Machine-learning estimates, not calculations

Task: estimate the ML-HSE06 result for the Sn_Al-W_Al pair in wurtzite AlN (remark: shallow levels aren't counted).
Answer: transition level above valence band (0/-1) 4.4 eV

Q: What does surrogate HSE06 give for a Cl interstitial paired with a Ni_i interstitial in 4H-SiC (remark: shallow levels aren't counted)?
A: The ε(+2/+1) referenced to the valence band edge is 0.38 eV.

Task: estimate the surrogate HSE06 result for the Ba_Si-Se_Si complex in zinc-blende SiGe (an ordered alloy) (remark: shallow levels aren't counted).
Answer: ε(+1/0) above the valence band maximum 0.39 eV

Q: What does ML-HSE06 give for one Li atom in an interstitial position adjacent to N at an interstitial site in baddeleyite-type HfO2 (remark: shallow levels aren't counted)?
A: The transition level above valence band (0/-2) is 3.43 eV.

Task: estimate the estimated HSE06 result for Ag replacing a Ga atom paired with an Ag atom occupying a Ga site in wurtzite GaN in P63mc (remark: shallow levels aren't counted).
Answer: location of ε(-3/-4) above the valence band edge 2.83 eV

Q: What does ML-predicted HSE06 give for a complex of substitutional calcium on the silicon sublattice and an O_Si substitution in α-quartz SiO2 (remark: shallow levels aren't counted)?
A: The location of ε(+1/0) above the valence band edge is 1.47 eV.

Q: What does estimated HSE06 give for the Cl_i defect next to Ta occupying one Si site in silicon (remark: shallow levels aren't counted)?
A: The location of ε(+2/+1) above the valence band edge is 0.51 eV.

Q: What does ML-predicted HSE06 give for Li on the Ga sublattice with Mo occupying one Ga site as its nearest neighbour in ZB GaAs (remark: shallow levels aren't counted)?
A: The -1/-2 thermodynamic level (from VBM) is 1.29 eV.

Q: What does ML-predicted HSE06 give for a complex of zirconium substituting for aluminum and a cobalt atom at an interstitial site in alpha-Al2O3 in R-3c (remark: shallow levels aren't counted)?
A: The transition level above valence band (+4/+3) is 0.54 eV.

Task: estimate the ML-estimated HSE06 result for the complex formed by a manganese dopant on a boron site and a vanadium interstitial defect in h-boron nitride (remark: shallow levels aren't counted).
Answer: transition level above valence band (0/-1) 4.76 eV